Learned estimates of DFT results (not simulated directly):

With ML-r2SCAN meta-GGA, we obtain for amorphous In67Sn19Ga7Au7 oxide (remark: a learned potential made the glass) an ε_s of 15.9.

Calculations on amorphous Se0.66Ge0.2Te0.14 with ML-r2SCAN meta-GGA (remark: a learned potential made the glass) yield an ε_s of 10.2.